These calculated values have been blurred a little, so none is exact

diamond cubic Si (Fd-3m), In on Si's site next to In on Si's site by approximate HSE06 hybrid DFT -> (0/−1) charge transition level above the VBM 1.23 eV
wurtzite GaN (P63mc), Sn on Ga's site next to a vacancy of N by approximate HSE06 hybrid DFT -> (+1/0) charge transition level above the VBM 2.16 eV
monoclinic hafnium oxide, Zr at the Hf position complexed with C at the O position (Zr_Hf–C_O) by approximate HSE06 hybrid DFT -> (+1/−2) charge transition level above the VBM 3.03 eV
wurtzite aluminum nitride, Zn at the Al position complexed with Be at the Al position (Zn_Al–Be_Al) by approximate HSE06 hybrid DFT -> (0/−1) charge transition level above the VBM 1.02 eV
alpha-alumina, N at the O position complexed with Hf at the Al position (N_O–Hf_Al) by approximate HSE06 hybrid DFT (remark: Hf_Al–N_O(+4) may not be converged) -> (+4/+2) charge transition level above the VBM 0.54 eV